{"compound": "BaGa2Te4", "space_group": "P4/nbm", "system": "at 300 K", "method": "ML-r2SCAN+rVV10", "median group speed of heat-conducting phonon modes [km s⁻¹]": 1.5}
{"compound": "Ta2ZnN4", "space_group": "R-3", "system": "at 300 K", "method": "ML-r2SCAN", "median group speed of heat-conducting phonon modes [km s⁻¹]": 2.3}
{"compound": "PdNi2O4", "space_group": "P-1", "system": "at 300 K", "method": "ML-r2SCAN", "median group speed of heat-conducting phonon modes [km s⁻¹]": 3.4}
{"compound": "PdZn2O4", "space_group": "Imma", "system": "at 300 K", "method": "ML-r2SCAN", "median group speed of heat-conducting phonon modes [km s⁻¹]": 3.1}